Values estimated by a neural network for real and hypothetical materials (not calculations):

crystal & symmetry & case & theory & remark & result \\
\hline
AgHgBS₃ & Cm & - & ML-HSE06 with spin-orbit coupling where it matters, averaged at 300 K, over all directions & - & mean hole mass in HSE06 0.89 mₑ \\
K₈Na₂Tl₃As₉ & C2 & - & ML-r2SCAN+rVV10 & - & mean electron effective mass 0.71 m_e \\
non-crystalline silicon zirconium oxide (Zr/(Si+Zr) = 0.46) & - & - & ML-r2SCAN+rVV10 & a learned potential made the glass & formation energy -3.24 eV/atom \\
BaCaF₄ & R-3m & (01-12) surface plane, from the bulk band edges & ML-HSE06 & - & ionization energy 8.79 eV \\
KScTe₂ & R-3m & - & ML-r2SCAN+rVV10 & - & mean lattice thermal conductivity with one isotope of each element at 300 K by the Boltzmann equation in r2SCAN 3.3 W/(m K) \\
Na₂Ho₂As₂TeO₁₀ & P2₁/c & V_Na migration, ion charge: 1, path: the easiest & ML-HSE06 on a learned potential's paths & - & migration barrier 0.75 eV \\
CaLiSb₂ & P4/nmm & Li–Sb exchange defect, charge: 0 & ML-r2SCAN+rVV10 & - & energy to exchange two nearby atoms 1.65 eV \\
non-crystalline Ge–Si–As–Te (18 at.% Ge, 15 at.% Si, 61 at.% As and 6 at.% Te) & - & - & ML-r2SCAN with HSE06's shift & a learned potential made the glass; this method failed a lab check & estimated Tauc gap 0.81 eV \\
1L PdS₂ in contact with RuAl (110) & - & - & ML-r2SCAN+rVV10 & - & unrelaxed work of separation 2.84 J/m² \\
amorphous Al51Sb38La11 oxynitride with 18% N & - & - & ML-r2SCAN & a learned potential made the glass & formation energy -2.32 eV/atom \\
In₆Se₃S₂ & P2₁/m & (10-1) surface plane & ML-r2SCAN+rVV10 & - & ionization energy 4.90 eV \\
Mg₂ZnTe₃ & Cc & - & ML-HSEsol & - & static dielectric constant 8.0 \\
Pb₃Te₂Cl₂ & C2/m & - & ML-r2SCAN & - & electronic permittivity 9.6 \\
non-crystalline Nb–Sb–Se (29 at.% Nb, 22 at.% Sb and 49 at.% Se) & - & - & ML-r2SCAN with HSE06's shift & a learned potential made the glass; this method failed a lab check & estimated Tauc gap 1.52 eV \\
bilayer BiSe2 & - & - & ML-r2SCAN+rVV10 & this method failed a lab check & work of separation 0.338 J/m² \\
film of MoN on a-HfO₂ & - & - & ML-r2SCAN & a learned potential made the glass & unrelaxed work of separation 2.42 J/m² \\
magnesium germanium diphosphide & Pna2₁ & V_P & ML-DD-RSH-CAM & further charges may be stable & transition level above valence band (+1/0) 0.91 eV \\
cubic RbCaF₃ (100) covered by tetragonal Bi₂O₂Se (112) & - & - & ML-r2SCAN+rVV10 & this method failed a lab check & work of separation 0.66 J/m² \\
Li₃NiIr₅Zn & Cm & - & ML-r2SCAN & - & plasma frequency 4.44 eV \\
NiIrCl₅ & P-3 & - & ML-r2SCAN+U+rVV10 & - & estimated band gap 1.97 eV \\
zirconium(IV) carbide & Fm-3m & (100) surface plane & ML-r2SCAN & - & work function 4.11 eV \\
Fe₄NbN₅ & I4/m & V_N[0], N-rich & ML-r2SCAN & - & formation energy 0.50 eV \\
hexagonal Nb₅N₆ (0001)/orthorhombic TaVO₅ (100) & - & - & ML-r2SCAN+rVV10 with HSE06 band edges & this method failed a lab check & electron barrier 0.01 eV \\
CaB₂C₁₆ & Cmmm & - & ML-r2SCAN, quasi-harmonic to first order & - & mean linear thermal expansion at 300 K by r2SCAN 2.9 10⁻⁶/K \\
Nd₃Al₅O₁₂ & Pmna & Oᵢ & ML-r2SCAN with HSE06 band edges & further charges may be stable; 4f levels left out & transition level above valence band (0/-1) 2.73 eV \\
bilayer InS & - & - & ML-r2SCAN+rVV10 & this method failed a lab check & work of separation 0.244 J/m² \\
non-crystalline Si-Ca-O-N (cation ratio Si:Ca = 54:46, N/(N+O) = 0.52) & - & - & ML-r2SCAN+rVV10 & a learned potential made the glass & density 2.93 g/cm³ \\
BaPd₃Ti₄O₁₂ & I23 & - & ML-r2SCAN & - & estimated band gap 0.80 eV \\
amorphous Zn68Sn26W6 oxide & - & - & ML-r2SCAN & a learned potential made the glass & static dielectric constant 14.9 \\
In₅Cu₂BSe₁₀ & R32 & temperature: 300 & ML-r2SCAN+rVV10 & - & mean lattice thermal conductivity with one isotope of each element at 300 K by the Boltzmann equation in r2SCAN 1.06 W/(m K) \\
MgCO3 & R-3c & W on Mg's site & ML-HSE06 & further charges may be stable & transition level above valence band (0/-1) 6.28 eV \\
I4/mmm ZrH2(112) on P63mc CdSe(11-20) & - & - & ML-r2SCAN+rVV10 with HSE06 band edges & this method failed a lab check & electron barrier -0.23 eV \\